Estimates, from a fitted model

For each compound: ML-estimated ΔH_f [eV/atom]; ML-estimated Young's modulus E [GPa]; ML-estimated melting point T_m [K]
NaSmO2 | -3.03 130 2200
MgSe2O7 | -1.27 66 770
PdRu2Ge | -0.22 228 1600
ScIO | -2.81 60 1700
LiAlH2CO5 | -2.07 77 850
Rb5Li4LaCl12 | -2.30 25.2 820
CaYAl2H11 | -0.32 88 910
Al0.099Ti0.891C0.5N0.51 (Fm-3m) | -1.39 445 2700
CuS4PH | -0.27 29.4 600
Sc2GaH9 | -0.27 88 780
LiLaF4 | -4.07 85 1200
Ti2NiIr3O11 | -1.71 222 1600
In3Ru8 | 0.10 179 1700
Mn3V2S8 | -0.96 75 1200
NaAlPbO3 | -2.26 74 1200
FeNO4 | -0.79 58 750
Lu2Pb2O7 | -2.30 192 1800
CeC | -0.47 103 2100
H3Yb (Pnma) | -0.52 83 990
Zr0.9Y0.1O1.91 | -3.80 216 2400
Ti2Rh | -0.55 127 1800
V0.2275Os0.6825Se2 | -0.44 82 1400
NiP2O4 | -1.89 85 1100
MgH2Br2Cl2 | -1.24 21.5 420
NdAgF4 | -3.25 71 1100
O3S4 | -0.72 15.3 300
Al2P5Yb3 | -1.20 100 1700
Ti4Si3 | -0.81 248 2200
YMo2 | 0.01 124 2100
Yb4Y | -0.04 27.3 1100
Sr2EuCr6O18 | -2.33 70 1300
TbIn3As4 | -0.55 67 1300